Machine-learning estimates, not calculations

Task: estimate the ML-r2SCAN+rVV10 result for Fm-3m Co2MnGe(111) on R-3m RbHoS2(11-20) (remark: this method failed a lab check: work of separation).
Answer: W_sep 1.6 J m-2

Q: What does ML-r2SCAN+rVV10 give for the body-centered tetragonal In (001)/orthorhombic Ca2Sn (100) interface (remark: this method failed a lab check: work of separation)?
A: The W_sep is 1.21 J m-2.

Task: estimate the ML-r2SCAN+rVV10 result for the hexagonal Ti2GaC (0001)/cubic YPd3 (111) interface.
Answer: W_sep 3.76 J m-2

Q: What does ML-r2SCAN+rVV10 give for the tetragonal CoGa3 (001)/cubic TiC (100) interface?
A: The W_sep is 2.38 J m-2.

Task: estimate the ML-r2SCAN+rVV10 result for the cubic NbC (100)/cubic Cu3NbSe4 (110) interface (remark: this method failed a lab check: work of separation).
Answer: W_sep 0.96 J m-2

Task: estimate the ML-r2SCAN+rVV10 result for I4/mmm Sr2ZnN2(110) on Fm-3m MgSe(100).
Answer: W_sep 0.68 J m-2

Task: estimate the ML-r2SCAN+rVV10 result for the fluorite-type NiSi2 (110)/hexagonal TaB2 (0001) interface.
Answer: W_sep 4.07 J m-2

Task: estimate the ML-r2SCAN+rVV10 result for P63/mmc Tb(10-10) on Pnnm PtGe2(010).
Answer: W_sep 3.11 J m-2

Q: What does ML-r2SCAN+rVV10 give for the bcc Li (111)/orthorhombic CaTi2O4 (001) interface?
A: The W_sep is 1.42 J m-2.

Q: What does ML-r2SCAN+rVV10 give for the fcc Rh (110)/β′-TaRu (101) interface?
A: The W_sep is 5.39 J m-2.

Task: estimate the ML-r2SCAN+rVV10 result for the orthorhombic SrNbO3 (010)/tetragonal SnF4 (001) interface (remark: this method failed a lab check: work of separation).
Answer: W_sep 3.18 J m-2

Q: What does ML-r2SCAN+rVV10 give for Fm-3m Pd(111) on P63/mmc ZrNi3(0001)?
A: The W_sep is 4.66 J m-2.

Q: What does ML-r2SCAN+rVV10 give for the α2-Ti3Al (10-10)/β-Ta2N (11-2-1) interface?
A: The W_sep is 4.32 J m-2.

Q: What does ML-r2SCAN+rVV10 give for P63/mcm Hf5Ge3(10-10) on Fm-3m K2Se(110) (remark: this method failed a lab check: work of separation)?
A: The W_sep is 1.19 J m-2.

Q: What does ML-r2SCAN+rVV10 give for the cubic SrTl (100)/cubic TbHg (100) interface?
A: The W_sep is 2.17 J m-2.

Q: What does ML-r2SCAN+rVV10 give for Fm-3m RbBr(100) on F-43m NdPdBi(100)?
A: The W_sep is 0.56 J m-2.